Learned estimates of DFT results for possibly hypothetical materials.

We ran ML-r2SCAN+rVV10 on actinium oxyfluoride [P4/nmm] and found that its effective mass of holes is 2.30 mₑ.
We ran ML-r2SCAN+rVV10 on AgO4NH3I [P-1] and found that its effective mass of holes is 5.8 mₑ.
When SrGe2As2 [P42mc] is calculated with ML-r2SCAN+rVV10, the effective mass of holes is 0.259 mₑ.
When C6H3ONCl4 [P-1] is calculated with ML-r2SCAN+rVV10, the effective mass of holes is 6.0 mₑ.
We ran ML-r2SCAN+rVV10 on Ge11H11N3O3 [P21] and found that its effective mass of holes is 1.57 mₑ.
When C10H8Te3NbO [P-1] is calculated with ML-r2SCAN+rVV10, the effective mass of holes is 4.9 mₑ.
When Na3ScF6 [R3] is calculated with ML-r2SCAN, the effective mass of holes is 23.9 mₑ.
When RbNaCeBr6 [P-31c] is calculated with ML-r2SCAN+rVV10, the effective mass of holes is 13.9 mₑ.
When NaLa3SiS7 [P63] is calculated with ML-r2SCAN, the effective mass of holes is 1.79 mₑ.
When the lead cadmium indium bromide PbCdInBr5 [C2/c] is calculated with ML-r2SCAN+rVV10, the effective mass of holes is 1.61 mₑ.
We ran ML-r2SCAN+rVV10 on the rubidium scandium plutonium telluride Rb2ScPuTe4 [P2/m] and found that its effective mass of holes is 0.74 mₑ.
We ran ML-r2SCAN+rVV10 on C10H14N8O4Mo2 [P21/c] and found that its effective mass of holes is 9.3 mₑ.
When the barium lanthanum palladium oxide BaLa2PdO5 [P4/mbm] is calculated with ML-r2SCAN, the effective mass of holes is 3.5 mₑ.
When the cesium potassium copper phosphide Cs3KCu2P2 [Pm] is calculated with ML-r2SCAN+rVV10, the effective mass of holes is 1.85 mₑ.
When the actinium copper chromium oxide AcCu3Cr4O12 [Im-3] is calculated with ML-r2SCAN+U, the effective mass of holes is 3.6 mₑ.
When the manganese molybdenum fluoride MnMoF6 [R-3] is calculated with ML-r2SCAN+U, the effective mass of holes is 7.4 mₑ.
We ran ML-r2SCAN, averaged at 300 K, over all directions on NaCuAlBS4 [Pc] and found that its direction-averaged hole mass is 2.90 mₑ.
We ran ML-r2SCAN+rVV10, averaged at 300 K on SrSc2Te4 [Pnma] and found that its direction-averaged hole mass is 0.43 mₑ.
When the rubidium cobalt chloride Rb3CoCl5 [I4/mcm] is calculated with ML-r2SCAN+U+rVV10, the effective mass of holes is 7.2 mₑ.
When BeGeHgO4 [P2/m] is calculated with ML-r2SCAN, the effective mass of holes is 1.77 mₑ.
When bismuth niobate [C2221] is calculated with ML-r2SCAN, the effective mass of holes is 1.85 mₑ.
We ran ML-r2SCAN on Mg3Sc4O9 [Amm2] and found that its effective mass of holes is 2.25 mₑ.
When Cs2IrBrCl5 [I4mm] is calculated with ML-r2SCAN+rVV10, the effective mass of holes is 4.0 mₑ.
When BaGe(SO4)3 [R3c] is calculated with ML-r2SCAN, the effective mass of holes is 10.2 mₑ.
We ran ML-r2SCAN+rVV10 on NaBiCl3 [R3] and found that its effective mass of holes is 3.7 mₑ.
When Cd3Ge2H20N5Cl15 [Pnma] is calculated with ML-r2SCAN+rVV10, the effective mass of holes is 4.3 mₑ.
When chloromenite (Cu9O2(SeO3)4Cl6) is calculated with ML-r2SCAN, the effective mass of holes is 6.1 mₑ.
When arsenic pentoxide [Pnma] is calculated with ML-r2SCAN+rVV10, the effective mass of holes is 4.2 mₑ.
We ran ML-r2SCAN on the manganese iron chromium selenide Mn3FeCr8Se16 [R3m] and found that its effective mass of holes is 2.48 mₑ.
When the potassium scandium gallium fluoride K4Sc3GaF16 [Pc] is calculated with ML-r2SCAN, the effective mass of holes is 30.6 mₑ.
We ran ML-r2SCAN on Ba2Zn3F10 [P42/mnm] and found that its effective mass of holes is 4.0 mₑ.
When the indium lithium bromide InLiBr3 [P63/mmc] is calculated with ML-r2SCAN+U+rVV10, the effective mass of holes is 1.96 mₑ.